ML-DFT (r2SCAN) gives the (110) face of yttrium orthosilicate in C2/c a surface energy per unit area of 1.21 J/m2.

an ML model of a learned potential gives amorphous Ga17Te83 a ρ of 5.53 g/cm3.

ML-r²SCAN+U predicts that the (20-3) face of C1 Na2 O7 P1 V1 in P2_1 (from the bulk band edges) has an ionization potential of 5.66 eV.

ML-r²SCAN with HSE06 band edges predicts that Hf5Si3 on H-terminated diamond(110) (remark: this method failed a lab check) has a Schottky barrier Φn of 4.89 eV.

ML-DFT (r2SCAN) gives Cu2CSe3 in P2 a ρ(300 K) of 62 micro-ohm cm.

ML-r²SCAN+rVV10 gives the YMg (100) (Pm-3m)/WSi2 (110) (I4/mmm) interface, lattice match 4 (remark: this method failed a lab check) a separation work of 3.09 J/m2.

ML-r²SCAN+rVV10 predicts that C10H20O2Si in P-1 has a hole mass of 12.0 m0.

ML-r²SCAN+rVV10 with HSE06 band edges predicts that I4/mcm Pt3Ge(101) on I4/mmm SrO2(001) (remark: this method failed a lab check) has a Schottky barrier Φn of 3.07 eV.

ML-RPBE predicts that the (100) surface of LiFeNi3 in Cmcm has a ΔE_ads(OH) at the RPBE level of -0.77 eV.

ML-DFT (r2SCAN) gives B3 Cd1 O6 Rb1 in C2/c an effective mass of electrons of 0.58 m0.

ML-hybrid DFT (HSE06) predicts that a Cl substitutional on O in O9 Te2 V2 in P2_1/c (remark: further charges may be stable) has a (+/0) defect level above the top of the valence band of 1.93 eV.

ML-HSE06 + SOC predicts that the Al0.3125In0.6875As/AlP heterojunction, (110) orientation, at the in-plane lattice constant of Al0.8125Ga0.1875As (remark: this method failed a lab check) has a valence band discontinuity ΔEv (positive if higher in the first layer) of 1.04 eV.

ML-HSE06+D3 predicts that O1 Os1 Se2 Th1 in Pnma has a predicted electronic band gap of 0.97 eV.

ML-r²SCAN+U gives Mg9MnO10 in Cmmm a G-modulus of 125 GPa.

ML-r²SCAN+rVV10 with HSE06 band edges predicts that a Si self-interstitial in P4 Se8 Si2 Te1 in F-43m (remark: further charges may be stable) has a (+/0) defect level above the top of the valence band of 1.04 eV.

ML-DFT (r2SCAN) predicts that a single Li ↔ F site swap in F1 Li2 in P-3m1 (charge: 0) has a formation energy of a close antisite pair of 3.08 eV.